Surrogate-model predictions

Calculations on P4/nmm LaOF(101) on F-43m ZnSe(111)A with ML-r2SCAN+rVV10 yield an ideal work of separation (W_sep) of 0.84 J/m^2.
With ML-r2SCAN+rVV10, we obtain for the ScPd3(111) [Pm-3m]/Ta3AlC2(0001) [P6_3/mmc] interface an ideal work of separation (W_sep) of 4.37 J/m^2.
Calculations on R-3c NdAlO3(10-14) on I4/mmm Ba2ZrO4(110) with ML-r2SCAN+rVV10 yield an ideal work of separation (W_sep) of 1.87 J/m^2.
Calculations on the MnPt(001) [P4/mmm]/PtSn(10-10) [P6_3/mmc] interface with ML-r2SCAN+rVV10 yield an ideal work of separation (W_sep) of 2.63 J/m^2.